Estimates for ideal, clean interfaces

crystal	theory	remark	work of separation [J/m²]
RuAl(110)–SrMoO₄(112) (scheelite structure) interface	ML-predicted r2SCAN+rVV10	this method failed a lab check: a work of adhesion's change between two substrates	0.8